1. BaLa2O2N [P-3m1], (10-12) surface: an ML model of the study of adsorption in HSE06+D4 (starting from r²SCAN's structures) adsorption energy of CO by HSE06+D4 -1.46 eV